| Formula | Space group | System | Method | Remark | Result |
|---|---|---|---|---|---|
| LiAlGe | R-3m | (0001) surface | ML-DFT-r2SCAN | - | ionization energy 2.72 eV |
| RbLi2ScCl6 | R-3 | - | ML-r2SCAN+rVV10 | - | mean electron mass 11.8 m_e |
| TiSn$_{7}$S$_{4}$O$_{12}$ | P-1, #2 | - | ML-DFT-r2SCAN | - | static permittivity 19.7 |
| lapieite (CuNiSbS$_{3}$) | - | - | ML-r2SCAN and r2SCAN+rVV10 | - | electronic permittivity 17.5 |
| melt-quenched amorphous Ga$_{0.76}$N$_{0.24}$ | - | - | ML-DFT-r2SCAN | a learned potential made the glass | density 5.42 g/cm³ |
| ZrOs$_{2}$/3C-SiC(100) Schottky contact | - | - | ML-r2SCAN with HSE06 band edges | this method failed a lab check | electron barrier 0.46 eV |
| Al0.4375Ga0.5625As/Al0.6875Ga0.3125As0.4375Sb0.5625 on GaSb(001) | - | - | ML-HSE06 with spin–orbit coupling | this method failed a lab check | hole barrier from the first layer into the second -0.06 eV |
| Pnma BaCu2S2(001) on Pm-3m BaSnO3(110) | - | - | ML-r2SCAN+rVV10 with HSE06 band edges | - | valence offset (film less substrate) 2.61 eV |
| YNi2Zn10 | Cmcm | - | ML-DFT-r2SCAN | - | energy of formation -0.26 eV/atom |
| Mo$_{7}$In$_{3}$N$_{2}$ | I4, #79 | - | ML-DFT-PBEsol | - | bulk modulus 204 GPa |
| SrPdGe(11-20) | P6$_{3}$/mmc, #194 | - | an ML model of the study of adsorption in HSE06 (starting from r2SCAN's structures) | - | adsorption energy of N by HSE06 0.30 eV |
| Pt$_{3}$Sn(111)–β-NaFeO2-type LiGaO$_{2}$(100) interface | - | - | ML-r2SCAN+rVV10 | this method failed a lab check | work of separation 1.85 J/m² |